## Ti28Ni3Ir9 [P63mc]
ML-DFT-r2SCAN results
interband ε2 (2 eV): 25.1

## Sc5Hf3Ni8 [Pm-3m, No. 221]
ML-DFT-r2SCAN results
interband ε2 (2 eV): 7.9

## BaCo2As [Fm-3m]
ML-DFT-r2SCAN results
interband ε2 (2 eV): 14.5

## YScRhSn [F-43m, No. 216]
ML-DFT-r2SCAN results
interband ε2 (2 eV): 10.8

## Fe4Ni5Au [P2/m]
ML-DFT-r2SCAN results
interband ε2 (2 eV): 22.9

## Y5Al5Hg2Pt4 [Pbam, No. 55]
ML-DFT-r2SCAN results
interband ε2 (2 eV): 19.5

## La2YMg [P4mm, No. 99]
ML-DFT-r2SCAN results
interband ε2 (2 eV): 20.8

## BaCuZnGe2 [I-4m2, No. 119]
ML-DFT-r2SCAN results
interband ε2 (2 eV): 15.8

## NbWC2 [R-3m, No. 166]
ML-DFT-r2SCAN results
interband ε2 (2 eV): 15.8

## LaCo4Ge2 [I4/mcm]
ML-DFT-r2SCAN results
interband ε2 (2 eV): 19.4

## Hg3NpF6 [P-31m, No. 162]
ML-r²SCAN+rVV10 results
interband ε2 (2 eV): 0.530

## NbMn12 [I-4m2, No. 119]
ML-DFT-r2SCAN results
interband ε2 (2 eV): 24.2

## Ca3In2SnPPd2 [Cmmm, No. 65]
ML-DFT-r2SCAN results
interband ε2 (2 eV): 16.0

## YIrSn [P-62c, No. 190]
ML-DFT-r2SCAN results
interband ε2 (2 eV): 15.0

## Y2Ir2Al3 [C2/m]
ML-DFT-r2SCAN results
interband ε2 (2 eV): 12.8

## LaMgB4 [P6/mmm, No. 191]
ML-DFT-r2SCAN results
interband ε2 (2 eV): 10.4

## HfRu4Au3 [I4/mmm, No. 139]
ML-DFT-r2SCAN results
interband ε2 (2 eV): 28.2

## Hf6NiSn2 [P-62m, No. 189]
ML-DFT-r2SCAN results
interband ε2 (2 eV): 19.2

## F2Ge3Y [Cm, No. 8]
ML-DFT-r2SCAN results
interband ε2 (2 eV): 9.9

## ScZrGa [P4/nmm, No. 129]
ML-DFT-r2SCAN results
interband ε2 (2 eV): 16.8

## HfTiAuGa [F-43m, No. 216]
ML-DFT-r2SCAN results
interband ε2 (2 eV): 15.1

## Ag2CuSb [I-4m2]
ML-DFT-r2SCAN results
interband ε2 (2 eV): 22.5

## YSc2Ga9 [P4/mmm, No. 123]
ML-DFT-r2SCAN results
interband ε2 (2 eV): 39.2

## Hf3YIr8 [R3m]
ML-DFT-r2SCAN results
interband ε2 (2 eV): 37.2

## Pt2PPb [P4/mmm, No. 123]
ML-DFT-r2SCAN results
interband ε2 (2 eV): 21.3

## Cs5PdSe5 [C2/m, No. 12]
ML-DFT-r2SCAN results
interband ε2 (2 eV): 1.68

## V2Pd4Au3 [I4mm, No. 107]
ML-DFT-r2SCAN results
interband ε2 (2 eV): 22.6

## Ce8Si3SbS4 [R-3m, No. 166]
ML-DFT-r2SCAN results
interband ε2 (2 eV): 9.8

## RhAu2Zn2 [C2/m]
ML-DFT-r2SCAN results
interband ε2 (2 eV): 17.7

## Fe7B4Pt24W [R3m, No. 160]
ML-DFT-r2SCAN results
interband ε2 (2 eV): 28.1

## TiNb2Se6 [C2/m]
ML-r²SCAN+rVV10 results
interband ε2 (2 eV): 6.8

## Hf2Sc4Al2Cr6C9 [P3m1, No. 156]
ML-DFT-r2SCAN results
interband ε2 (2 eV): 17.3